formula  space group  functional  result
Y(0001) contact to monolayer WSSe (S side down)  -  ML-r2SCAN+rVV10  unrelaxed work of separation 2.24 J/m²
HfVCoSbO8  P21  ML-HSE  electronic permittivity 5.01